Machine-learning estimates, not calculations

Y<sub>2</sub>C(0001) [R-3m]/GaN(110) [F-43m]; surrogate r2SCAN+rVV10 (remark: this method failed a lab check: work of separation); ideal work of separation 2.7 J m⁻²